Calculated results with some random noise added

approximate HSE06 run on HfO2 (Pca21), La_Hf substitutional defect as a nearest neighbour of Ta occupying one Hf site finished: binding energy (attraction positive) for La_Hf(-1) + Ta_Hf(+1) → La_Hf–Ta_Hf(0) = 0.69 eV
approximate HSE06 run on 4H-SiC, F replacing a C atom finished: +1/0 ionization level above the VBM = 2.99 eV
approximate HSE06 run on wurtzite AlN, S substituting for N directly beside the Ga_Al substitutional defect finished: energy released by the reaction Ga_Al(0) + S_N(0) + e⁻ → Ga_Al–S_N(-1) = 1.15 eV
approximate HSE06 run on monoclinic ZrO2 (P21/c), nearest-neighbour configuration of a single Ga atom replacing Zr and F occupying one O site finished: complex binding energy for total charge -2 = 0.71 eV
approximate r2SCAN run on hexagonal La2O3, Ca substituting La and migrating via a La vacancy in the -4 charge state (remark: The guest and the vacancy have formal charges of one sign, so they may repel, and be kept together only by the definition) finished: energy barrier for diffusion (excluding formation) (within the (0 0 1) plane) = 2.08 eV
approximate HSE06 run on α-quartz SiO2 (P3221), P_Si-V_O complex finished: position of the +1/0 level above the VBM = 5.42 eV
approximate HSE06 run on α-Al2O3 (R-3c), N_O-Zr_Al pair (remark: N_O–Zr_Al(+4) may not be converged; the host may rearrange around N_O–Zr_Al(+4)) finished: +4/+2 charge-state transition energy above the VBM = 0.63 eV
approximate HSE06 run on GaAs (F-43m), W migration by the interstitial mechanism, zinc-blende, charge 0 (remark: At the highest saddle the closed shell isn't the lowest electronic state; If the spin changes on the way, to 2 unpaired electrons, the barrier in r2SCAN in the smaller cell could be as low as 1.54 eV) finished: hopping barrier for long-range diffusion (in all three dimensions) = 1.98 eV
approximate HSE06 run on zinc-blende SiGe, complex of a vacant silicon site and interstitial hydrogen, an ordered alloy finished: fixed-charge binding energy for v_Si(-1) + H_i(+1) → v_Si–H_i(0) = 1.27 eV
approximate HSE06 run on rutile SnO2 (P42/mnm), vacancy on the Sn sublattice adjacent to the O vacancy (remark: v_O–v_Sn(+2) can rearrange into a lower defect; the host may rearrange around v_O–v_Sn(+2); a lower state of v_O–v_Sn(+2) may be missing; v_O–v_Sn can rearrange into a lower defect; v_Sn(0) can rearrange into a lower defect; the host may rearrange around v_Sn(0); v_Sn can rearrange into a lower defect) finished: binding energy (positive if they attract) (v_O(+2) + v_Sn(0) → v_O–v_Sn(+2)) = 1.93 eV
approximate HSE06 run on rock-salt MgO, N at an O site finished: +3/+1 thermodynamic level (from VBM) = 0.02 eV
approximate HSE06 run on bixbyite In2O3, first-neighbour pair formed by Mo substituting for In and an interstitial H atom finished: CBM-referenced depth of ε(+4/+3) = 1.47 eV
approximate HSE06 run on silicon, complex of substitutional Se on the Si sublattice and an extra, interstitial Ni atom finished: energy of the +1/0 transition below the conduction band bottom = 0.09 eV
approximate HSE06 run on α-GaN, nearest-neighbor pair of a C_N substitution and boron at a gallium site finished: energy released by the reaction B_Ga(0) + C_N(-1) → B_Ga–C_N(-1) = -0.14 eV
approximate HSE06 run on beta-Ga2O3 (C2/m), C substituting for O finished: +4/0 level, VBM-referenced = 2.79 eV
approximate HSE06 run on HfZrO4 (Pc), C on O's site next to Y on Zr's site, an ordered alloy (remark: the host may rearrange around C_O–Y_Zr(+3); the host may rearrange around C_O(+4)) finished: charge-conserving binding energy for C_O(+4) + Y_Zr(-1) → C_O–Y_Zr(+3) = 0.43 eV
approximate HSE06 run on wurtzite ZnO (P63mc), nearest-neighbor pair of Na substituting for Zn and substitutional Ag on the Zn sublattice (remark: a level of Na_Zn may be missing) finished: association energy for Ag_Zn(0) + Na_Zn(-1) → Ag_Zn–Na_Zn(-1) = 0.02 eV
approximate HSE06 run on HfSiO4 (I41/amd), V_O-V_O complex finished: +2/+1 charge-state transition energy above the VBM = 3.17 eV
approximate HSE06 run on diamond, first-neighbour pair formed by a single O atom replacing C and N at a site normally held by C finished: binding energy with pair and constituents neutral = 3.98 eV
approximate HSE06 run on crystalline InGaZnO4, with Ga and Zn ordered in rows, nearest-neighbour configuration of Sn substituting for In and Al at a site normally held by Zn finished: binding energy at E_F = the conduction band's bottom = -0.48 eV